None of the values below was calculated or measured; each is a machine-learned estimate of what the named method would yield. Some random noise has been added.

For the relaxed film-substrate work of separation of the Ag(111)/rock salt-type TaN(001) boundary decorated with 0.38 ML of B (remark: not checked against measurements), surrogate r2SCAN yields 1.3 J/m2.
If surrogate HSE06 is used for the nearest-neighbour configuration of the C_S substitutional defect and substitutional Se on the S site in WS2 (P63/mmc), the resulting pair binding strength (energy by which the neutral pair lies below its separate neutral constituents) is about 0.2 eV.
Entry for CuAu(101) bonded to TaSi2(11-21) (C40 structure) with F at a dose of 9.6e14 cm^-2 in between (remark: this method has passed no lab check, and failed one on pairs that react): surrogate r2SCAN+rVV10 relaxed separation work = 0.34 J/m2.
For SiGe, ordered as zinc blende (the real alloy is random) with Ca at a site normally held by Ge sitting right next to an empty Si lattice site, the surrogate HSE06 binding energy (separated minus paired, all defects neutral) is 2.8 eV.
